Estimates for ideal, clean interfaces

[ML-estimated r2SCAN+rVV10] Pm-3m LaPd3(110) on P63/mmc Ru2B3(10-10): interfacial work of separation = 3.64 J m⁻²
[ML-estimated r2SCAN+rVV10] Fd-3m LaMg2(110) on Fm-3m Cs2PbCl6(110) (remark: this method failed a lab check: work of separation): interfacial work of separation = 2.56 J m⁻²
[ML-estimated r2SCAN+rVV10] Im-3m Ra(110) on Pm-3m HoRh(100): interfacial work of separation = 2.08 J m⁻²
[ML-estimated r2SCAN+rVV10] Cmcm CaAg(001) on Pnma NiGe(101): interfacial work of separation = 2.13 J m⁻²
[ML-estimated r2SCAN+rVV10] I-4 Zr3Te(110) on C2/m Nb6C5(110): interfacial work of separation = 4.87 J m⁻²
[ML-estimated r2SCAN+rVV10] Pnma SrRuO3(100) on P213 CoSi(110): interfacial work of separation = 2.24 J m⁻²
[ML-estimated r2SCAN+rVV10] Pnma LaYO3(100) on F-43m LiAlGe(110): interfacial work of separation = 1.72 J m⁻²
[ML-estimated r2SCAN+rVV10] P6/mmm LaGa2(0001) on Im-3m Cr(111): interfacial work of separation = 4.06 J m⁻²
[ML-estimated r2SCAN+rVV10] Pnma AlO2H(100) on Pnnm CaBr2(010): interfacial work of separation = 0.48 J m⁻²
[ML-estimated r2SCAN+rVV10] I41md NbP(001) on Fd-3m ScNi2(110): interfacial work of separation = 4.73 J m⁻²
[ML-estimated r2SCAN+rVV10] F-43m ZnS(100) on Pnma Sr2Sn(001): interfacial work of separation = 1.32 J m⁻²
[ML-estimated r2SCAN+rVV10] Pnnm RuSb2(110) on P-4m2 HgCdTe2(100) [zincblende (110)]: interfacial work of separation = 0.54 J m⁻²
[ML-estimated r2SCAN+rVV10] Pnma Sb2S3(100) on Pm-3m PbTiO3(110): interfacial work of separation = 0.69 J m⁻²
[ML-estimated r2SCAN+rVV10] P63/mmc TaS2(0001) on C2/m Zn2V2O7(110) (remark: this method failed a lab check: work of separation): interfacial work of separation = 0.27 J m⁻²
[ML-estimated r2SCAN+rVV10] P4/nmm Ta2Se(001) on P21/c Pd7Se2(001): interfacial work of separation = 1.1 J m⁻²
[ML-estimated r2SCAN+rVV10] I4/mmm Y2BiO2(001) on Fd-3m ZnAl2O4(100) (remark: this method failed a lab check: work of separation): interfacial work of separation = 2.97 J m⁻²
[ML-estimated r2SCAN+rVV10] Fd-3m MgAl2O4(110) on Pnma CaZrO3(001): interfacial work of separation = 2.51 J m⁻²
[ML-estimated r2SCAN+rVV10] I4/mcm Ni2B(101) on P63/mmc Ti(0001): interfacial work of separation = 5.34 J m⁻²
[ML-estimated r2SCAN+rVV10] La(001) on PdCoO2(01−11) (delafossite structure) (remark: this method has passed no lab check, and failed one on pairs that react): interfacial work of separation = 3.9 J m⁻²
[ML-estimated r2SCAN+rVV10] Pm-3m ScPt3(100) on I4/mmm In(101): interfacial work of separation = 3.27 J m⁻²
[ML-estimated r2SCAN+rVV10] P42/ncm AuBr(001) on P42/mnm MnO2(100): interfacial work of separation = 0.32 J m⁻²
[ML-estimated r2SCAN+rVV10] Fd-3m NdMg2(111) on P6/mmm ZrB2(0001): interfacial work of separation = 3.98 J m⁻²
[ML-estimated r2SCAN+rVV10] P63/mmc MnAs(10-10) on Pnnm PtGe2(110): interfacial work of separation = 1.3 J m⁻²
[ML-estimated r2SCAN+rVV10] P63/mcm Nb5N6(10-12) on Pm-3m TbZn(110): interfacial work of separation = 2.77 J m⁻²
[ML-estimated r2SCAN+rVV10] P63/mmc Mg(10-10) on Fm-3m Ir(100): interfacial work of separation = 4.51 J m⁻²
[ML-estimated r2SCAN+rVV10] Fd-3m Bi2Ir2O7(110) on Fm-3m HfN(100): interfacial work of separation = 3.32 J m⁻²
[ML-estimated r2SCAN+rVV10] P63/mmc Os(0001) on Fd-3m C(111) (remark: this method failed a lab check: work of separation): interfacial work of separation = 5.57 J m⁻²
[ML-estimated r2SCAN+rVV10] P4/mmm MnGa(001) on Pm-3m VTc(110): interfacial work of separation = 4.55 J m⁻²
[ML-estimated r2SCAN+rVV10] P-6m2 LiPd(0001) on P4/mcc NbTe4(100): interfacial work of separation = 1.73 J m⁻²
[ML-estimated r2SCAN+rVV10] P63/mmc Zr(10-11) on P42/mnm TiO2(100) (remark: this method failed a lab check: work of separation): interfacial work of separation = 3.01 J m⁻²
[ML-estimated r2SCAN+rVV10] P4/nmm TaMoN(001) on P-3m1 Ta2C(10-10): interfacial work of separation = 3.72 J m⁻²
[ML-estimated r2SCAN+rVV10] I4/m Nb5Te4(100) on R-3m Bi3Se4(0001): interfacial work of separation = 0.53 J m⁻²